Values estimated by a neural network for possibly hypothetical materials (not first-principles results).

Compound & Space group & Case & Theory & Electron work function [eV] \\
\hline
CrMoN2 & P-3m1 & (0001) surface & ML-r²SCAN+rVV10 & 5.93 \\